Surrogate-model predictions

According to estimated r²SCAN+rVV10, CoCr$_2$O$_4$(111) covered by LaB$_6$(111) (remark: this method failed a lab check: work of separation) has a work of separation of 1.49 J/m².